# Values estimated by a neural network for possibly hypothetical materials

We ran ML-r2SCAN on monoclinic Pd₄ZnAl intermetallic [C2/m, no. 12] and found that its elastic stiffness constant C13 is 120 GPa.

We ran ML-r2SCAN on KBaPO4 [Pnma] and found that its elastic stiffness constant C13 is 39 GPa.

We ran ML-r2SCAN on monoclinic TiTa₆C₃Se₆ [C2/m, no. 12] and found that its elastic stiffness constant C13 is 53 GPa.

When Ti9FeAs6Ru2 [P-4m2] is calculated with ML-r2SCAN+rVV10, the elastic stiffness constant C13 is 93 GPa.

We ran ML-r2SCAN on tetragonal Mg₃Zr₂Ru₃Rh₄ intermetallic [P4mm, no. 99] and found that its elastic stiffness constant C13 is 113 GPa.

When monoclinic SmThSi₂B₂Rh₆ [Pm, no. 6] is calculated with ML-r2SCAN, the elastic stiffness constant C13 is 144 GPa.

We ran ML-r2SCAN on tetragonal Ti₃MnIr₂ intermetallic [P4/mmm, no. 123] and found that its elastic stiffness constant C13 is 157 GPa.

When Cu3Zn5 [P4/mmm] is calculated with ML-r2SCAN, the elastic stiffness constant C13 is 122 GPa.

We ran ML-r2SCAN on monoclinic Y₂OS₂ [P2₁/c, no. 14] and found that its elastic stiffness constant C13 is 64 GPa.

We ran ML-r2SCAN+rVV10 on monoclinic CF₃Cl₃Zr [P2₁/c, no. 14] and found that its elastic stiffness constant C13 is 7 GPa.

We ran ML-r2SCAN on Ti2Co2In [P4/mbm] and found that its elastic stiffness constant C13 is 95 GPa.

When C24H34CoP2O10 [P-1] is calculated with ML-r2SCAN+rVV10, the elastic stiffness constant C13 is 13 GPa.

We ran ML-r2SCAN on orthorhombic yttrium nickel silicide (YNi₂Si) [Pnma, no. 62] and found that its elastic stiffness constant C13 is 101 GPa.

When Sc4InHo2S [P-6m2] is calculated with ML-r2SCAN, the elastic stiffness constant C13 is 35 GPa.

When monoclinic calcium yttrium silicide (Ca₂YSi₂) [C2/m, no. 12] is calculated with ML-r2SCAN, the elastic stiffness constant C13 is 26 GPa.

When Y2WRu5B2 [P4/mbm] is calculated with ML-r2SCAN, the elastic stiffness constant C13 is 151 GPa.